Machine-learning estimates for known or invented materials:

[ML-HSE06 hybrid DFT] CaPbSiO5 (C2/c), (130) surface, from the bulk band edges: E_vac − E_VBM = 7.91 eV
[ML-r²SCAN+rVV10] P2_13 ZrOS (100)/P6_3/mmc Al5C3N (0001) interface (remark: this method failed a lab check): separation work = 1.61 J/m²
[ML-r²SCAN+D3] non-crystalline Ge44S3Se53 (remark: a learned potential made the glass): estimated band gap excluding tail states = 1.62 eV
[ML-r2SCAN meta-GGA] Sc-Mn-In compound Sc3MnIn2 (Pmmm, orthorhombic): bulk modulus B0 = 69 GPa
[ML-r2SCAN meta-GGA] non-crystalline 88.5SiO2–7.3BaO–2.1Al2O3–2.1P2O5 (mol%) (remark: a learned potential made the glass): static dielectric constant ε0 = 4.76
[ML-r²SCAN+rVV10] Th2Zr2Zn3Ga2Te18 (P-1, triclinic): isotope-pure κph at T = 300 K, averaged over directions (BTE, r2SCAN) = 0.93 W/(m·K)
[ML-r2SCAN meta-GGA] Ba4Ti9Zn8Pd3O36 (Cmc2_1, orthorhombic): εs = 28.9
[ML-r²SCAN+rVV10 with HSE06 band edges] Im-3m Ta(100) on P63/mmc WS2(0001) (remark: this method failed a lab check): n-SBH = 0.67 eV